Estimated by a model fitted to DFT

{"compound": "monoclinic HfO2", "space_group": "P21/c", "system": "Si on Hf's site next to interstitial C", "method": "ML-predicted HSE06 hybrid DFT", "remark": "shallow levels aren't counted", "transition level ε(0/2-) measured from the VBM [eV]": 3.72}
{"compound": "2H-MoS2", "space_group": "P63/mmc, No. 194", "system": "manganese-zinc pair (Mn_{i}–Zn_{Mo})", "method": "ML-predicted HSE06 hybrid DFT", "Eb (EF = Ev + Eg/2, energy cost of separating the pair) [eV]": 2.47}
{"compound": "cubic Y2O3", "space_group": "Ia-3, No. 206", "system": "diffusion of the Cl_{O}-V_{O} complex, bixbyite, 1- charge state", "method": "estimated r2SCAN meta-GGA", "migration barrier [eV]": 3.05}
{"compound": "beta-Ga2O3", "space_group": "C2/m, No. 12", "system": "beryllium-sulfur pair (Be_{i}–S_{O})", "method": "ML-predicted HSE06 hybrid DFT", "remark": "shallow levels aren't counted", "transition level ε(2+/0) measured from the VBM [eV]": 4.01}
{"compound": "diamond (C)", "system": "sodium-carbon pair (Na_{i}–C_{i})", "method": "surrogate HSE06 hybrid DFT", "remark": "shallow levels aren't counted", "transition level ε(+/0) measured from the VBM [eV]": 2.4}
{"compound": "α-quartz SiO2", "system": "iron-niobium pair (Fe_{i}–Nb_{Si})", "method": "ML-predicted HSE06 hybrid DFT", "Eb (Nb_{Si}′ + Fe_{i}^{×} → (Nb_{Si}-Fe_{i})′, energy cost of separating the pair) [eV]": 0.98}
{"compound": "rutile TiO2", "system": "chlorine-gallium pair (Cl_{i}–Ga_{Ti})", "method": "ML-HSE06 hybrid DFT", "remark": "shallow levels aren't counted", "transition level ε(+/0) measured from the VBM [eV]": 0.43}
{"compound": "B4 ZnO", "system": "tantalum-nitrogen pair (TaZn–NO)", "method": "ML-estimated HSE06 hybrid DFT", "Eb (n-type limit, EF = Ec, energy cost of separating the pair) [eV]": 1.29}
{"compound": "4H-SiC", "space_group": "P63mc, No. 186", "system": "tin-nitrogen pair (SnSi–NC)", "method": "ML-HSE06 hybrid DFT", "remark": "shallow levels aren't counted", "transition level ε(+/-) measured down from the CBM [eV]": 0.19}
{"compound": "hexagonal La2O3", "system": "silicon-sodium pair (SiLa–NaLa)", "method": "ML-predicted HSE06 hybrid DFT", "remark": "shallow levels aren't counted", "transition level ε(-/3-) measured from the VBM [eV]": 4.84}
{"compound": "Ge-I", "system": "antimony-carbon pair (SbGe–CGe)", "method": "ML-HSE06 hybrid DFT", "Eb (neutral defects, energy cost of separating the pair) [eV]": 0.06}
{"compound": "bixbyite In2O3", "space_group": "Ia-3", "system": "Ti on In's site next to interstitial Na", "method": "ML-HSE06 hybrid DFT", "Eb (EF = Ev + Eg/2, energy cost of separating the pair) [eV]": -0.21}
{"compound": "wurtzite GaN", "space_group": "P63mc, No. 186", "system": "cobalt-zinc pair (Co_{i}–Zn_{Ga})", "method": "ML-estimated HSE06 hybrid DFT", "Eb (Zn_{Ga}^{×} + Co_{i}^{••} → (Zn_{Ga}-Co_{i})^{••}, energy cost of separating the pair) [eV]": 1.6}
{"compound": "ZB InP", "system": "magnesium-arsenic pair (MgIn–AsIn)", "method": "ML-predicted HSE06 hybrid DFT", "Eb (EF = Ev + Eg/2, energy cost of separating the pair) [eV]": 0.55}
{"compound": "zinc-blende GaSb", "system": "zinc-bromine pair (ZnGa–BrSb)", "method": "ML-HSE06 hybrid DFT", "Eb (neutral defects, energy cost of separating the pair) [eV]": 1.01}
{"compound": "tetragonal HfSiO4", "space_group": "I41/amd, No. 141", "system": "diffusion of the P_{O}-V_{O} complex, zircon-type, 1+ charge state", "method": "ML-estimated r2SCAN meta-GGA", "migration barrier [eV]": 2.61}